YAl (#57) / ML-DFT (r2SCAN) / plasma frequency: 2.02 eV
Ir2Pt2Cu (R-3m) / ML-DFT (r2SCAN) / plasma frequency: 6.68 eV
Ta2WCo9 (P4/mmm) / ML-DFT (r2SCAN) / plasma frequency: 3.40 eV
SrDy₃Si₄ (#10) / ML-DFT (r2SCAN) / plasma frequency: 2.77 eV
FeRuPtGa (#119) / ML-DFT (r2SCAN) / plasma frequency: 4.65 eV
Sr₄Pd₁₂Mg (#229) / ML-DFT (r2SCAN) / plasma frequency: 3.43 eV
Ca₂Pt₂Al₃ (#12) / ML-DFT (r2SCAN) / plasma frequency: 4.25 eV
SrAg₂Bi₂ (#129) / ML-r2SCAN+rVV10 / plasma frequency: 4.34 eV
TaNiIrGa (#166) / ML-DFT (r2SCAN) / plasma frequency: 3.10 eV
Sn5Sc4As (I4/mmm) / ML-r2SCAN+rVV10 / plasma frequency: 4.17 eV
Nd₃Ag₄Si₄ (#71) / ML-DFT (r2SCAN) / plasma energy in r2SCAN: 3.06 eV
Ba₃Pd (#63) / an ML model of the bands' velocities (r2SCAN, with PBEsol's spin-orbit correction) / plasma energy in r2SCAN: 1.78 eV
Ca₃Mg₂Cu₉ (#71) / ML-DFT (r2SCAN) / plasma frequency: 5.01 eV
Pm₄Co₆Si₄Ge (#217) / ML-DFT (r2SCAN) / plasma frequency: 1.99 eV
Pd3CuZn6 (R-3m) / ML-DFT (r2SCAN) / plasma frequency: 7.01 eV
La₃Y₃Al₂C₆ (#65) / ML-DFT (r2SCAN) / plasma frequency: 2.38 eV
Li₂RuAu (#139) / ML-DFT (r2SCAN) / plasma frequency: 5.32 eV
Na₅SrScN (#166) / ML-DFT (r2SCAN) / plasma frequency: 4.16 eV
Sc4Mn3Fe3RuRh (P4mm) / ML-DFT (r2SCAN) / plasma frequency: 2.51 eV
ZrMoN₂ (#62) / ML-DFT (r2SCAN) / plasma frequency: 2.86 eV
Pd₆YGa₅ (#71) / ML-DFT (r2SCAN) / plasma frequency: 5.20 eV
PdMgAuAl (#216) / ML-DFT (r2SCAN) / plasma energy in r2SCAN: 8.39 eV
Sr₄Ga₂N (#141) / ML-r2SCAN, from the Fermi surface / mean plasma frequency: 2.03 eV
ScFe4B4 (P42/n) / ML-DFT (r2SCAN) / plasma frequency: 1.17 eV
Zr₂RhC (#63) / ML-DFT (r2SCAN) / plasma frequency: 3.83 eV
CoRh₅Ir₆ (#71) / ML-DFT (r2SCAN) / plasma frequency: 4.84 eV
Cr₂FeNi₁₃MoPt₇ (#166) / ML-DFT (r2SCAN) / plasma frequency: 3.12 eV
BiInS₂ (#166) / ML-DFT (r2SCAN) / plasma frequency: 3.91 eV
KMg₄Zn₁₀Bi₄Ir (#123) / ML-DFT (r2SCAN) / plasma frequency: 3.57 eV
Ca₂Rh₂Al (#71) / ML-DFT (r2SCAN) / plasma frequency: 4.42 eV
Y₁₂Ga₄CuPt₇ (#65) / ML-DFT (r2SCAN) / plasma frequency: 3.29 eV
Sc₂HfAl₃ (#69) / ML-DFT (r2SCAN) / plasma frequency: 3.46 eV